Machine-learning estimates for real and hypothetical materials

Crystal & Method & Interface energy [J/m²] \\
\hline
ErAu2 contact to Si (100) & ML-DFT-r2SCAN & 0.7 \\
YGa2 contact to AlN (0001) & ML-DFT-r2SCAN & 1.7 \\
NbPt2 contact to InAs (110) & ML-DFT-r2SCAN & 1.0 \\
Nb3Ga2 contact to 6H-SiC (000-1) & ML-DFT-r2SCAN & 2.2 \\
HfCo on Si(001) & ML-DFT-r2SCAN & 0.6 \\
LaSi2 contact to GaN (10-10) & ML-DFT-r2SCAN & 0.5 \\
Ag3Sb contact to 3C-SiC (100) & ML-DFT-r2SCAN & 1.7 \\
RuAl on GaN(0001) & ML-DFT-r2SCAN & 2.0 \\
MoIr3 contact to AlN (10-10) & ML-DFT-r2SCAN & 2.9 \\
AuGa contact to 6H-SiC (0001) & ML-DFT-r2SCAN & 1.6 \\
PtAl2 contact to BeTe (001) & ML-DFT-r2SCAN & 1.0 \\
CaSi contact to ZnSe (110) & ML-DFT-r2SCAN & -1.6 \\
ScNiGa2 on InAlAs2(110) & ML-DFT-r2SCAN & 0.5 \\
CuAl2 contact to AlP (001) & ML-DFT-r2SCAN & 1.0 \\
TiSi2 contact to CdZnTe2 (001) & ML-DFT-r2SCAN & 1.0 \\
Zr3In contact to CdTe (110) & ML-DFT-r2SCAN & 0.2 \\
ScGa3 contact to InP (110) & ML-DFT-r2SCAN & 0.3 \\
CrB contact to AlN (10-10) & ML-DFT-r2SCAN & 3.6 \\
TaRu contact to Ge (110) & ML-DFT-r2SCAN & 0.4 \\
YRh contact to ZnS (110) & ML-DFT-r2SCAN & -0.9 \\
Ti3Ir contact to AlGaN2 (10-10) & ML-DFT-r2SCAN & -0.4 \\
IrSn contact to InGaAs2 (110) & ML-DFT-r2SCAN & 0.7 \\
Pt3Sn contact to InAs (100) & ML-DFT-r2SCAN & 0.4 \\
ZrNi on InAlAs2(001) & ML-DFT-r2SCAN & -0.1 \\